Estimated by a model fitted to DFT

ML-estimated HSE06 run on monoclinic HfO2, Sn_Hf substitutional defect immediately neighbouring a single H interstitial (remark: shallow levels aren't counted) finished: E(+1/-1) − E_VBM = 3.9 eV